Estimates, from a fitted model

# ML-estimated thermal conductivity [W/(m K)]; ML-estimated melting point T_m [kelvins]; ML-estimated incompressibility [GPa]; ML-estimated volume per atom [Å^3]; ML-estimated heat of formation [eV per atom]
KMgAu | 32.2, 831, 24.2, 28, -0.33